Surrogate-model predictions

monoclinic HfO2 (P21/c), interstitial Mn atom adjacent to Y occupying one Hf site by ML-estimated HSE06 => complex binding energy, Y_Hf(-1) + Mn_i(+1) → Y_Hf–Mn_i(0) 0.45 eV
3C-SiC, nearest-neighbour configuration of one Y atom in place of a host C atom and a single C atom replacing Si by ML-predicted HSE06 => fixed-charge binding energy for C_Si(0) + Y_C(+2) → C_Si–Y_C(+2) 2.6 eV